Estimated by a model fitted to DFT

Within estimated r²SCAN+rVV10, Na3P (10-10) [P63/mmc] deposited on LiCoO2 (0001) [R-3m] is found to have a work of separation of 0.9 J/m². Fm-3m Cu(111) on P4/mmm CoPt(101) was studied in estimated r²SCAN+rVV10, where its work of separation equals 3.6 J/m². Within estimated r²SCAN+rVV10, I-42d CuInS2(110) on Pnma SrTa2O6(100) is found to have a work of separation of 1 J/m². Within estimated r²SCAN+rVV10, Pb (001) on a PtCoO2 (01−12) substrate (remark: this method has passed no lab check, and failed one on pairs that react) is found to have a work of separation of 1.3 J/m². CaGe2O5 (010) [P-1] deposited on K2Se (111) [Fm-3m] was studied in estimated r²SCAN+rVV10, where its work of separation equals 0.4 J/m². Within estimated r²SCAN+rVV10, P6/mmm VB2(10-11) on Pm-3m AuZn(110) is found to have a work of separation of 2.2 J/m². Within estimated r²SCAN+rVV10, Pd7Se4 (100) [P21212] deposited on GeAsSe (001) [Pnna] (remark: this method failed a lab check: work of separation) is found to have a work of separation of 1 J/m². PdSi (101) [Pnma] deposited on CuInSe2 (101) [I-42d] was studied in estimated r²SCAN+rVV10 (remark: this method failed a lab check: work of separation), where its work of separation equals 1 J/m².